AgAcCr3VO8 (space group R3m)
functional: ML-r2SCAN+U
elastic modulus: 169 GPa

TiTaC (space group I41md)
functional: ML-DFT (PBEsol)
elastic modulus: 268 GPa

Zr2AuZn (space group P21/m)
functional: ML-r2SCAN meta-GGA
elastic modulus: 106 GPa

Ba2BiO (space group Fd-3m)
functional: ML-r2SCAN+rVV10
elastic modulus: 39 GPa